Estimated by a model fitted to DFT

Ba₂HfS₄(001) (I4/mmm) grown on SiO₂(100) (I4̄2d); surrogate r²SCAN+rVV10; work of separation: 1.66 J/m²
Ru₅Si₃(010) (Pbam) grown on Ru(101̄0) (P6₃/mmc); surrogate r²SCAN+rVV10; work of separation: 4.8 J/m²
Ni₃N(112̄1) (P6₃22) grown on Mn₂Au(110) (I4/mmm); surrogate r²SCAN+rVV10; work of separation: 3.31 J/m²
P63/mmc NbSe2(0001) on Cmcm CaTi2O4(010); surrogate r²SCAN+rVV10; work of separation: 1.32 J/m²
Fe₂B(001) (I4/mcm) grown on Nb₃Si(100) (P4₂/n); surrogate r²SCAN+rVV10; work of separation: 4.56 J/m²
CuAu(101) (P4/mmm) grown on MgB₂(101̄1) (P6/mmm); surrogate r²SCAN+rVV10; work of separation: 2.38 J/m²
Al(110) (Fm3̄m) grown on HfSi₂(010) (Cmcm); surrogate r²SCAN+rVV10; work of separation: 2.52 J/m²
TiGe₂(010) (Fddd) grown on LiZn(110) (Fd3̄m); surrogate r²SCAN+rVV10; work of separation: 1.8 J/m²
P4/mmm PdHg(111) on I-42d CuBS2(101); surrogate r²SCAN+rVV10 (remark: this method failed a lab check: work of separation); work of separation: 1.61 J/m²
Ca(100) (Fm3̄m) grown on Ni₂In₃(0001) (P3̄m1); surrogate r²SCAN+rVV10; work of separation: 2.06 J/m²
Zr₃AlN(001) (Cmcm) grown on La₂SiO₅(100) (P2₁/c); surrogate r²SCAN+rVV10 (remark: this method failed a lab check: work of separation); work of separation: 1.39 J/m²
HfO₂(001) (P4₂/nmc) grown on Si₂N₂O(110) (Cmc2₁); surrogate r²SCAN+rVV10; work of separation: 2.79 J/m²
Pm-3m ThRh3(100) on Fm-3m Co(111); surrogate r²SCAN+rVV10; work of separation: 4.15 J/m²
RbHoSe₂(112̄0) (R3̄m) grown on LaCuO₂(011̄2) (R3̄m); surrogate r²SCAN+rVV10; work of separation: 0.89 J/m²
Na(110) (Im3̄m) grown on FeNi₃(111) (Pm3̄m); surrogate r²SCAN+rVV10; work of separation: 1.52 J/m²
Cd(0001)/LaPO₄(010); surrogate r²SCAN+rVV10 (remark: this method failed a lab check: a work of adhesion's change between two substrates); work of separation: 0.35 J/m²